Surrogate-model predictions

Calculations on orthorhombic barium iodide (001) covered by tetragonal CuMnAs(001) with estimated r²SCAN+rVV10 (remark: this method failed a lab check: work of separation) yield a work of separation (WoS) of 0.7 J m-2. With estimated r²SCAN+rVV10, we obtain for a potassium(110) coating on antimony trioxide (100) (remark: this method failed a lab check: a work of adhesion's change between two substrates) an interfacial cleavage energy of 0.5 J m-2. Calculations on orthorhombic palladium monogermanide (101) covered by tetragonal titanium diantimonide (101) with estimated r²SCAN+rVV10 yield a work of separation (WoS) of 1.7 J m-2. Calculations on cubic zinc sulfide (110) covered by orthorhombic lead chloride (100) with estimated r²SCAN+rVV10 yield a work of separation (WoS) of 0.4 J m-2. With estimated r²SCAN+rVV10, we obtain for titanium disilicide (021) (Cmcm) covered by cubic LaPb₃(110) a work of separation (WoS) of 1.7 J m-2. With estimated r²SCAN+rVV10, we obtain for Pm-3m Ni3Si(110) on P4/nmm AgLaOS(102) (remark: this method failed a lab check: work of separation) a work of separation (WoS) of 2 J m-2. Calculations on cubic platinum(100) covered by cubic vanadium(100) with estimated r²SCAN+rVV10 yield a work of separation (WoS) of 5.7 J m-2. Calculations on Im-3m Li(111) on R-3m CaCN2(11-20) with estimated r²SCAN+rVV10 (remark: this method failed a lab check: work of separation) yield a work of separation (WoS) of 0.9 J m-2. Calculations on orthorhombic germanium difluoride (100) covered by orthorhombic vanadium monoboride (001) with estimated r²SCAN+rVV10 (remark: this method failed a lab check: work of separation) yield a work of separation (WoS) of 1.8 J m-2. With estimated r²SCAN+rVV10, we obtain for hexagonal BaAg₅(0001) covered by hexagonal hafnium diboride (0001) a work of separation (WoS) of 3.1 J m-2. With estimated r²SCAN+rVV10, we obtain for cubic rubidium hexachloroplatinate (110) covered by cubic CoGa(110) (remark: this method failed a lab check: work of separation) a work of separation (WoS) of 0.5 J m-2. With estimated r²SCAN+rVV10, we obtain for orthorhombic zirconia(110) covered by rhombohedral barium hexafluorotitanate (011̄2) a work of separation (WoS) of 1.5 J m-2.